Surrogate-model predictions

## calcium ferrite-type SrIn₂O₄(101) with a hexagonal Hf(101̄0) overlayer
ML-estimated r2SCAN+rVV10 results
remark: this method failed a lab check: work of separation
work of separation: 3.56 J/m2